ML-r2SCAN predicts that BaCo₂Ge₂ (I4/mmm) has a room-temperature resistivity of 30 uOhm cm.
ML-r2SCAN gives ScNiN (P6₃/mmc) a room-temperature resistivity of 22 uOhm cm.
ML-PBEsol predicts that Nb₆V₂N₉ (I4₁) has a room-temperature resistivity of 77 uOhm cm.
ML-r2SCAN predicts that Rh₄Te (P4̄2₁c) has a room-temperature resistivity of 68 uOhm cm.
ML-r2SCAN predicts that ScTiRh₁₀ (Cmmm) has a room-temperature resistivity of 19 uOhm cm.
ML-PBEsol with spin–orbit coupling gives Ni₇ZnAs₂ (I4/mmm) a room-temperature resistivity of 15 uOhm cm.
ML-r2SCAN gives Nb₆V₂Co₃Ni₆ (I4/mcm) a room-temperature resistivity of 90 uOhm cm.
ML-r2SCAN gives Fe₉Co₂ (C2/m) a room-temperature resistivity of 7 uOhm cm.
ML-PBEsol predicts that HoTlGa (Pnma) has a room-temperature resistivity of 45 uOhm cm.
ML-r2SCAN gives Al₁₁Fe₈ (I4/mmm) a room-temperature resistivity of 47 uOhm cm.
ML-r2SCAN predicts that Mg4SnGe (I4mm) has a room-temperature resistivity of 44 uOhm cm.
ML-r2SCAN predicts that ScNiC₂ (P4/nmm) has a room-temperature resistivity of 33 uOhm cm.
ML-r2SCAN predicts that Pr₃Sc₁₁ (Immm) has a room-temperature resistivity of 167 uOhm cm.
ML-r2SCAN predicts that KNa8Br (R3m) has a room-temperature resistivity of 9 uOhm cm.
ML-PBEsol with spin–orbit coupling predicts that Ta₄PdP (P4/mcc) has a room-temperature resistivity of 92 uOhm cm.
ML-r2SCAN gives LaCo₂B₂C (I4/mmm) a room-temperature resistivity of 23 uOhm cm.